Wherever a method is named below, the value is a machine-learned estimate of what it would give, not a calculation or measurement. Some random noise has been added.

As for a substitutional Mg impurity complexed with Cl in an interstitial position (Mg(Ge)–Cl(i)) in diamond-cubic Ge (Fd-3m), the binding energy (positive if they attract) (between neutral defects) with surrogate HSE06 comes out at 1.6 eV.
In the case of a single Ni atom replacing Te immediately neighbouring the Zr adatom in monolayer MoTe₂, the neutral complex binding energy from surrogate HSE06 is 1.8 eV.
At the surrogate HSE06 level, the E_bind (positive if bound) for neutral defects for interstitial Hf next to interstitial S in ZrSiO4 (I41/amd) is 5.63 eV.
Here the binding energy (positive if they attract) (between neutral defects) for B_i-Co_i in Si is given by surrogate HSE06 as about 2.0 eV.
System: the W (110)/B-terminated Mo₂B (001) (CuAl2 structure) junction incorporating 1.3e15 atoms/cm² of P (remark: this method has passed no lab check, and failed one on pairs that react); functional: surrogate r2SCAN+rVV10; relaxed separation work (lower of the values for leaving the impurity on the film or on the substrate): 1.8 J/m^2.
In surrogate HSE06, the association energy (neutral pair from neutral constituents, > 0 is attractive) associated with the Cr-Fe pair (Cr_Al–Fe_i) in wurtzite AlN (P6_3mc, #186) is 0.9 eV.
In this work, the work of adhesion (energy per area to part the interface into relaxed surfaces, leaving the impurity where the energy is lower) for the Co (0001)/ScPO₄ (100) (zircon structure) boundary decorated with Cl impurities at 6.6e14 cm⁻² (remark: this method failed a lab check: a work of adhesion's change between two substrates) at the surrogate r2SCAN+rVV10 level is about 0.5 J/m^2.
The predicted interfacial work of separation (both surfaces relaxed, impurity retained by the one that binds it more strongly) for YOF (0001) (rhombohedral oxyfluoride structure) covered first with C at a coverage of 1/2 ML and then with Ta (110) (remark: not checked against measurements), using surrogate r2SCAN, is 0.4 J/m^2.
For the Be(Al)–V(O) complex in corundum (alumina), we find the surrogate HSE06 binding energy (positive if they attract) (between neutral defects) to be 4.0 eV.
